Properties predicted by machine learning for possibly hypothetical materials (not calculations).

1. Mg5In2GeMo3O18 (P2/m), temp. 300 K: ML-r²SCAN+U κ_L 5.2 W/m-K
2. PuSnBa2O6 (I4/m), temp. 300 K: ML-DFT-r2SCAN κ_L 2.79 W/m-K
3. In2ZnGeN4 (I-42m), temp. 300 K: ML-DFT-r2SCAN κ_L 44 W/m-K
4. CaTi4As6O24 (R-3), temp. 300 K: ML-DFT-r2SCAN κ_L 1.49 W/m-K
5. GaOF (Pmn2_1), temp. 300 K: ML-r²SCAN+U κ_L 7.3 W/m-K
6. Mg2SrP2 (R3), temp. 300 K: ML-DFT-r2SCAN κ_L 6.0 W/m-K
7. Sr4PdO6 (R-3c), at 300 K: ML-DFT-r2SCAN κ_L 4.0 W/m-K
8. FeO2F (Pnma), temp. 300 K: ML-r²SCAN+U κ_L 5.9 W/m-K